Estimated by a model fitted to DFT

{"compound": "SiC", "space_group": "F-43m", "system": "-2 state of vacancy-assisted K on Si sites (with V_Si), 3C", "method": "estimated HSE06", "migration barrier [eV]": 4.33}
{"compound": "monoclinic ZrO2", "system": "interstitially diffusing Al carrying total charge +3", "method": "surrogate HSE06", "long-range migration barrier [eV]": 2.19}